Predictions of a model fitted to DFT for materials that may not exist

[ML-r2SCAN+U shifted to the HSE06 gap] O9P2VZr2 in No. 14: birefringence at long wavelengths = 0.079
[ML-r2SCAN shifted to the HSE06 gap] PtTi11O24 in Cm: birefringence at long wavelengths = 0.111
[ML-r2SCAN shifted to the HSE06 gap] BiSe2 in P-1: birefringence at long wavelengths = 0.49
[ML-r2SCAN+rVV10 shifted to the HSE06 gap] CeCl6CsLi in No. 163: birefringence at long wavelengths = 0.0148